Ba₂Co₅AlB₂ (P4/mbm, #127) | ML-r²SCAN | plasma frequency 2.2 eV
La₂Ru₂Ge₂B (C2/m, #12) | ML-r²SCAN | plasma frequency 2.9 eV
MgPt2Ga8 (Cm) | ML-r²SCAN | plasma frequency 4.7 eV
CaMg₂PtTi (I4mm, #107) | ML-r²SCAN | plasma frequency 3.4 eV
SrYHf₂Cu₄ (P4/mmm, #123) | ML-r²SCAN | plasma frequency 3.9 eV
Sr7La7Mg5Al15 (Fm-3m) | ML-r²SCAN | plasma frequency 1.6 eV
Ge₃Pd₂RhAu (P4₁, #76) | ML-r²SCAN | plasma frequency 3.8 eV
RuCo₄ (C2/m, #12) | ML-r²SCAN | plasma frequency 5.7 eV
MgTaCo2 (Fm-3m) | ML-r²SCAN | plasma frequency 3.7 eV
SnSc₅Pt₆ (Cmmm, #65) | ML-r²SCAN | plasma frequency 5.2 eV
Ti₂BSnMg (P4/mmm, #123) | ML-r2SCAN+rVV10 | plasma frequency 2.7 eV
Ta₂ZnCo₅Ag (P-1, #2) | ML-r²SCAN | plasma frequency 2.3 eV
La4YMgIr4 (R3m) | ML-r²SCAN | plasma frequency 2.8 eV
Mg₈In₅As (I-4, #82) | ML-r²SCAN | plasma frequency 4.0 eV
Sc₄PdCaZn₂ (R-3m, #166) | ML-r²SCAN | plasma frequency 3.0 eV
Pd₄Pt₄Ag (Aea2, #41) | ML-r²SCAN | plasma frequency 5.0 eV